{"formula": "amorphous Ta46Sn41Zr13 oxide", "xc": "ML-r2SCAN+rVV10", "remark": "a learned potential made the glass", "tensile modulus [GPa]": 111}
{"formula": "PbMgHgO₄", "sg": "P4₁22", "xc": "ML-r2SCAN+rVV10", "conduction-band effective mass [m_0]": 0.20}
{"formula": "amorphous Zr₀.₄₆Ge₀.₁₇Te₀.₃₇", "xc": "ML-r2SCAN with HSE06's shift", "remark": "a learned potential made the glass; this method failed a lab check", "predicted optical band gap E_g from the Tauc plot [eV]": 1.9}
{"formula": "ErYO2(SeO4)", "sg": "P21/m", "xc": "ML-DFT (r2SCAN)", "remark": "4f levels left out", "predicted energy gap [eV]": 3.6}
{"formula": "Zr₃Ga₂Ni₆N₄", "sg": "P6₃/mmc", "xc": "ML-DFT (r2SCAN)", "predicted energy gap [eV]": 0.0}
{"formula": "C9H10AsO12Tb", "sg": "P3", "xc": "ML-r2SCAN+rVV10", "conduction-band effective mass [m_0]": 6}
{"formula": "interface of In₀.₁₈₇₅Al₀.₈₁₂₅As₀.₃₁₂₅P₀.₆₈₇₅ with AlAs, (001) orientation, at the in-plane lattice constant of GaSb", "xc": "ML-HSE06 with spin–orbit coupling", "remark": "this method failed a lab check", "conduction band offset ΔE_c (positive if lower in In₀.₁₈₇₅Al₀.₈₁₂₅As₀.₃₁₂₅P₀.₆₈₇₅) [eV]": 0.1}
{"formula": "Y₆Pt₂S", "sg": "P2₁/c", "case": "neutral yttrium vacancy, Y-rich", "xc": "ML-DFT (r2SCAN)", "E_f [eV]": 2.0}
{"formula": "amorphous In₀.₀₉Ge₀.₁₈Te₀.₃₄S₀.₃₉", "xc": "ML-r2SCAN with HSE06's shift", "remark": "a learned potential made the glass; this method failed a lab check", "predicted optical band gap E_g from the Tauc plot [eV]": 1.0}
{"formula": "ThSeS", "sg": "P3̄m1", "case": "sulfur on the thorium site", "xc": "ML-hybrid DFT (HSE06)", "remark": "further charges may be stable", "(−1/0) charge transition level above the VBM [eV]": 1.2}
{"formula": "Y₅AgS₈", "sg": "I4̄", "case": "temperature: 300", "xc": "ML-r2SCAN+rVV10", "lattice contribution to the thermal conductivity at 300 K (directional average, single isotope per element, r2SCAN + BTE) [W/m·K]": 1.0}
{"formula": "ThO₂(111)/cubic C(100) stack", "xc": "ML-r2SCAN+rVV10 with HSE06 band edges", "valence band offset ΔE_v (positive if lower in C) [eV]": -2.3}
{"formula": "interface between Au(001) and Ta₂C(011̄2)", "xc": "ML-r2SCAN+rVV10", "remark": "this method failed a lab check", "W_sep [J/m^2]": 3.6}
{"formula": "Ni2RuGe", "sg": "P4/mmm", "xc": "ML-DFT (r2SCAN)", "predicted energy gap [eV]": 0.0}
{"formula": "Sc", "sg": "Im3̄m", "case": "Mg as a dilute alloying solute", "xc": "ML-DFT (r2SCAN)", "dissolution energy from the elemental solute [eV]": 0.0}
{"formula": "interface between LaZn₄ and O-terminated diamond(110)", "xc": "ML-DFT (r2SCAN)", "interface energy E_int [J/m^2]": -1.3}
{"formula": "interface of In₀.₁₈₇₅Al₀.₁₂₅Ga₀.₆₈₇₅As₀.₃₇₅P₀.₆₂₅ with AlP₁₋ₓSbₓ (x = 0.6875), (001) orientation, at the in-plane lattice constant of AlAs₀.₉₃₇₅Sb₀.₀₆₂₅", "xc": "ML-HSE06 with spin–orbit coupling", "remark": "this method failed a lab check", "conduction band offset ΔE_c (positive if lower in In₀.₁₈₇₅Al₀.₁₂₅Ga₀.₆₈₇₅As₀.₃₇₅P₀.₆₂₅) [eV]": -0.2}
{"formula": "ZnGaAlGeAs4", "sg": "P222", "case": "(110) surface", "xc": "ML-DFT (r2SCAN)", "surface energy γ [J/m^2]": 0.7}
{"formula": "Li₂BeS₂", "sg": "Ibam", "xc": "ML-DFT (r2SCAN)", "hole effective mass [m_0]": 1.1}
{"formula": "Mn₃Ni₂PdAl₃", "sg": "P6̄2m", "xc": "ML-DFT (r2SCAN)", "predicted energy gap [eV]": 0.0}
{"formula": "VSi2P4", "sg": "R3m", "case": "Ti on Si's site", "xc": "ML-DD-RSH-CAM", "remark": "further charges may be stable", "(−1/0) charge transition level above the VBM [eV]": 0.8}
{"formula": "amorphous Zr55La26Bi19 oxynitride with 50% N", "xc": "ML-r2SCAN+rVV10", "remark": "a learned potential made the glass", "ρ [g/cm3]": 6.2}
{"formula": "amorphous germanium oxynitride (N/(N+O) = 0.28)", "xc": "ML-DFT (r2SCAN)", "remark": "a learned potential made the glass", "formation energy [eV/atom]": -1.6}
{"formula": "O", "sg": "C2/c", "case": "(110)-oriented surface", "xc": "ML-r2SCAN+D4", "surface energy γ [J/m^2]": 0.4}
{"formula": "CsPd₂Rh₂O₈", "sg": "Cmcm", "xc": "ML-DFT (r2SCAN)", "predicted energy gap [eV]": 0.0}
{"formula": "Al0.8125Ga0.1875P/Si0.90625Ge0.09375 on Al0.125Ga0.875P(001)", "xc": "ML-HSE06 with spin–orbit coupling", "remark": "this method failed a lab check", "valence band offset ΔE_v (positive if lower in Si₀.₉₀₆₂₅Ge₀.₀₉₃₇₅) [eV]": -0.8}
{"formula": "amorphous Sr₀.₆₈Al₀.₁₉P₀.₁₃O₁.₂₉", "xc": "ML-r2SCAN+rVV10", "remark": "a learned potential made the glass", "formation energy [eV/atom]": -3.2}
{"formula": "CsAgSnBr₆", "sg": "P312", "xc": "ML-r2SCAN+rVV10", "conduction-band effective mass [m_0]": 0.9}
{"formula": "Gd₂Mg₂O₅", "sg": "Pnma", "xc": "ML-DFT (r2SCAN)", "hole effective mass [m_0]": 1.8}
{"formula": "Cr₂AlC(0001)/SiC(110) (F4̄3m)", "xc": "ML-r2SCAN+rVV10 with HSE06 band edges", "remark": "this method failed a lab check", "Schottky barrier height for electrons [eV]": 0.5}
{"formula": "Zn₂(TeO₃)Br₂", "sg": "Pccn", "case": "vacancy-mediated zinc self-diffusion, ion charge: 2, path: the easiest", "xc": "ML-HSE06 on a learned potential's paths", "activation energy for migration [eV]": 0.7}
{"formula": "TiCu₂O₄", "sg": "Imma", "xc": "ML-r2SCAN+U", "G-modulus [GPa]": 59}